According to ML-r²SCAN, SrMg2Ga2N4 (space group P21) has a highest phonon frequency of 727 cm-1.
At the ML-r2SCAN+U level, monoclinic ScVO$_3$ (space group No. 15) shows a highest phonon frequency of 720 cm-1.